- Cd1 S1 Se4 Zn4 (No. 44), Ca incorporated on the Zn sublattice (Ca_Zn): an ML model of the study of a defect (r2SCAN, against HSE06's band edges, with one trapped carrier's self-interaction removed) (remark: further charges may be stable) defect formation energy at mid-gap under the most favorable growth conditions 0.9 eV
- Ag2 Cd1 S1 Se3 Si1 (No. 8), In incorporated on the Si sublattice (In_Si): an ML model of the study of a defect (r2SCAN+rVV10, against HSE06's band edges) (remark: further charges may be stable) defect formation energy at mid-gap under the most favorable growth conditions 0.3 eV
- holmium oxyfluoride (No. 62), interstitial H (H_i): an ML model of the study of a defect (r2SCAN, against HSE06's band edges, with one trapped carrier's self-interaction removed) (remark: further charges may be stable) defect formation energy at mid-gap under the most favorable growth conditions 1.7 eV
- Ca2 O3 Sr1 (No. 70), interstitial Cu (Cu_i): an ML model of the study of a defect (r2SCAN, against HSE06's band edges) (remark: further charges may be stable) defect formation energy at mid-gap under the most favorable growth conditions 3.8 eV
- Cu1 In1 S4 Sc2 (No. 160), Re incorporated on the Cu sublattice (Re_Cu): an ML model of the study of a defect (r2SCAN+rVV10, against HSE06's band edges) (remark: further charges may be stable) defect formation energy at mid-gap under the most favorable growth conditions 2.6 eV
- Mg2SnSiAs4 (I-4), Ge on Si's site, in the growth that favours it most: ML-r2SCAN+rVV10 with HSE06 band edges (remark: further charges may be stable) formation energy (EF = Eg/2) 0.0 eV
- Bi1 O6 Sb1 W1 (No. 29), N incorporated on the O sublattice (N_O): an ML model of the study of a defect (r2SCAN, against HSE06's band edges) (remark: further charges may be stable) defect formation energy at mid-gap under the most favorable growth conditions 2.5 eV
- Be1 O6 V2 (No. 5), vanadium on the Be site, Δμ at the growth limit of lowest defect ΔHf: ML-r2SCAN with HSE06 band edges (remark: further charges may be stable) formation energy (EF = Eg/2) 0.0 eV
- Al1 La3 O6 (No. 36), Mg incorporated on the Al sublattice (Mg_Al), Δμ at the growth limit of lowest defect ΔHf: ML-r2SCAN with HSE06 band edges (remark: further charges may be stable) formation energy (EF = Eg/2) -0.5 eV
- B1 O2 Se1 Y1 (No. 36), Mg incorporated on the Y sublattice (Mg_Y), Δμ at the growth limit of lowest defect ΔHf: ML-r2SCAN with HSE06 band edges (remark: further charges may be stable) formation energy (EF = Eg/2) 1.0 eV
- ordered Mg0.5Zn0.5Te (No. 33), Zn on the Te site (Zn_Te), Δμ at the growth limit of lowest defect ΔHf: ML-r2SCAN+rVV10 with HSE06 band edges (remark: further charges may be stable) formation energy (EF = Eg/2) 3.0 eV
- GaAl7O12 (R-3), Sn on Al's site, in the growth that favours it most: ML-r2SCAN with HSE06 band edges (remark: further charges may be stable) formation energy (EF = Eg/2) 1.7 eV
- HfZr3O8 (P1), Ta on Hf's site, in the growth that favours it most: ML-r2SCAN with HSE06 band edges (remark: further charges may be stable) formation energy (EF = Eg/2) -0.7 eV
- Bi2 O5 Pt1 (No. 36), Bi on the Pt site (Bi_Pt), Δμ at the growth limit of lowest defect ΔHf: ML-r2SCAN with HSE06 band edges (remark: further charges may be stable) formation energy (EF = Eg/2) 1.1 eV
- Bi1 Na1 Te2 (No. 227), Bi monovacancy (V_Bi), Δμ at the growth limit of lowest defect ΔHf: ML-r2SCAN+rVV10 with HSE06 band edges (remark: further charges may be stable) formation energy (EF = Eg/2) 1.1 eV
- ZnTe (P63mc), N on Te's site, in the growth that favours it most: ML-r2SCAN+rVV10 with HSE06 band edges (remark: further charges may be stable) formation energy (EF = Eg/2) 1.5 eV
- RbBiO2 (P-1), Rb vacancy, in the growth that favours it most: ML-r2SCAN+rVV10 with HSE06 band edges (remark: further charges may be stable) formation energy (EF = Eg/2) 0.5 eV
- platinum(II) sulfide (No. 84), As incorporated on the S sublattice (As_S), Δμ at the growth limit of lowest defect ΔHf: ML-r2SCAN with HSE06 band edges (remark: further charges may be stable) formation energy (EF = Eg/2) 0.9 eV
- O5 Sb1 Ta1 (No. 19), O monovacancy (V_O), Δμ at the growth limit of lowest defect ΔHf: ML-r2SCAN with HSE06 band edges (remark: further charges may be stable) formation energy (EF = Eg/2) 0.7 eV
- Hg1 I4 In2 Pb1 (No. 12), Pb on the Hg site (Pb_Hg), Δμ at the growth limit of lowest defect ΔHf: ML-r2SCAN+rVV10 with HSE06 band edges (remark: further charges may be stable) formation energy (EF = Eg/2) 0.5 eV
- yttrium ruthenate (No. 1), Ru monovacancy (V_Ru), Δμ at the growth limit of lowest defect ΔHf: ML-r2SCAN with HSE06 band edges (remark: further charges may be stable) formation energy (EF = Eg/2) 2.0 eV
- chalcopyrite magnesium germanium arsenide, vanadium incorporated on the Ge sublattice, Δμ at the growth limit of lowest defect ΔHf: ML-r2SCAN with HSE06 band edges (remark: further charges may be stable) formation energy (EF = Eg/2) 1.5 eV
- C2H6N4NaO4P (No. 15), H self-interstitial (H_i), Δμ at the growth limit of lowest defect ΔHf: ML-r2SCAN with HSE06 band edges (remark: further charges may be stable) formation energy (EF = Eg/2) 1.7 eV
- Ca2SeS (P63/mmc), S on Se's site, in the growth that favours it most: ML-r2SCAN+rVV10 with HSE06 band edges (remark: further charges may be stable) formation energy (EF = Eg/2) 0.0 eV